Estimates for ideal, clean interfaces

{"formula": "Ti3O(10-10)/ZrTe2(0001) interface", "xc": "surrogate r²SCAN+rVV10", "work of separation [J/m²]": 1.84}
{"formula": "KTbS2(10-14)/LiO(10-10) interface", "xc": "surrogate r²SCAN+rVV10", "work of separation [J/m²]": 0.59}